Estimates for ideal, clean interfaces

Ta(110) on NiSi2(110) (fluorite structure) by surrogate r2SCAN+rVV10 (remark: this method has passed no lab check, and failed one on pairs that react) → ideal work of separation 4.09 J/m²
monoclinic InTaO4(010)/orthorhombic SrBi2Ta2O9(100) by surrogate r2SCAN+rVV10 → ideal work of separation 1.29 J/m²